Properties predicted by machine learning for real and hypothetical materials (not calculations)

ML-DFT (r2SCAN) gives tetragonal Ru4Rh2GeSi (P-4m2) a daylight through a 10 nm film of 11.7 %.
ML-DFT (r2SCAN) predicts that ZrRuFe (Pnma) has a daylight through a 10 nm film of 15.6 %.
ML-DFT (r2SCAN) predicts that tetragonal GaAg4Al2 (I4/mmm) has a daylight through a 10 nm film of 18.3 %.
ML-DFT (r2SCAN) predicts that tetragonal ordered Ti0.2Zr0.8N (I4/m) has a daylight through a 10 nm film of 67.5 %.